Values estimated by a neural network for possibly hypothetical materials:

According to ML-G0W0 with spin-orbit coupling, K2CrO4 in Pnma has an estimated band gap E_g of 5.94 eV.

According to an ML model of the study of adsorption in HSE06 (starting from r2SCAN's structures), tetragonal Hg4Pd5Y(0 0 1) surface in I4/mmm, no. 139 has a HSE06 ΔE_ads(H) of 0.13 eV.

At the ML-r2SCAN+rVV10 level, bilayer V2CoSe4 (remark: this method failed a lab check) shows an interlayer separation energy of 0.366 J/m2.

According to ML-r2SCAN+D3, amorphous Ge–Si–Se (9 at.% Ge, 11 at.% Si and 80 at.% Se) (remark: a learned potential made the glass) has an estimated electronic gap not counting tail states of 1.82 eV.

At the ML-r2SCAN level, hexagonal Al3Zn3CuPd2 in P-62m, no. 189 shows a ΔE_f of -0.38 eV per atom.

At the ML-HSE06 level, Pd8SbSe2 in C2/m shows an estimated band gap E_g of 0.00 eV.

At the ML-r2SCAN+rVV10 with HSE06 band edges level, a tetragonal titanium trialuminide (001) contact to trigonal lanthanum oxysulfide (01-11) (remark: this method failed a lab check) shows a Schottky barrier to the conduction band of 0.86 eV.

At the ML-r2SCAN+rVV10 with HSE06 band edges level, a CsCl-type PrCd(100) contact to hexagonal aluminum nitride (10-10) (remark: this method failed a lab check; 4f levels left out) shows a Schottky barrier to the conduction band of 2.43 eV.

At the ML-r2SCAN+rVV10 with HSE06 band edges level, Se on Ag's site in SrAg2Se2 in I41/amd (in the growth that favours it most) (remark: further charges may be stable) shows a formation energy with the Fermi level at midgap of 1.35 eV.

According to ML-r2SCAN+D3, amorphous Ga–Si–As–S (6 at.% Ga, 8 at.% Si, 45 at.% As and 41 at.% S) (remark: a learned potential made the glass) has a formation energy per atom (ΔE_f) of -0.20 eV per atom.

At the ML-r2SCAN with HSE06's shift level, amorphous Hf-Sc-Si-O-N (cation ratio Hf:Sc:Si = 73:19:8, N/(N+O) = 0.3) (remark: a learned potential made the glass; this method failed a lab check) shows an estimated optical band gap E_g from the Tauc plot of 3.75 eV.

At the ML-r2SCAN level, a neutral vacancy on the Mo sublattice (v_Mo) in rhombohedral MoV8Hf3 in R3m, no. 160 (Mo-rich) shows an E_f of 3.34 eV.

At the ML-HSE06 level, Ti-site Ta (TaTi) in monoclinic TiP3N6 in C2/c, no. 15 (remark: further charges may be stable) shows a (+1/0) level relative to the valence band maximum of 2.02 eV.

At the ML-r2SCAN level, the Ga–F exchange defect in cubic F3Ga in Pm-3n, no. 223 (charge: 0) shows a formation energy of a pair of neighbouring anti-site defects of 7.83 eV.

At the ML-r2SCAN+rVV10 with HSE06 band edges level, Fe(110) on Zr-ended SrZrO3(101) (orthorhombic perovskite structure) shows a Schottky barrier to the conduction band of 1.85 eV.

At the ML-r2SCAN level, orthorhombic Rh3V3Mg3Ca6O22 in Pnnm, no. 58 shows an electron band mass of 9.5 m0.